Surrogate-model predictions (not simulated directly).

At the ML-r2SCAN level, AgScSe(111) in Pbcn shows a work function of 3.70 eV. At the ML-r2SCAN level, the (001) surface of Be4Al4CoRu3 in Pmma shows a work function of 4.39 eV. According to ML-r2SCAN, the (10-12) surface of ZrRhIr in P63/mmc has a work function of 4.26 eV. At the ML-r2SCAN level, the (111) surface of ScSi2 in Fddd shows a work function of 4.29 eV.